Estimates, from a fitted model

# ML-estimated ionization potential I_p [electronvolts]; ML-estimated fundamental gap [electron-volts]
CuSeNO: 5.8 2.2
K₆CaRu₃Br₂₀: 6.5 1.5
NiPO₃: 7.6 4.1
K₀.₉₈Na₀.₀₂InO₂: 5.4 3.9
SiB₁₁H₁₅C₄Cl₆: 7.6 5.4
BaAgSF: 5.0 2.8
RuO0.1S1.87: 5.5 1.4
ZrS0.47Se1.53: 6.4 1.2
RbBa₂SnS₄I: 5.6 2.8
Sn₃N₃.₄In₀.₆: 5.1 1.2
germanium dichloride: 7.2 4.1
CH6NPtCl3: 6.9 2.7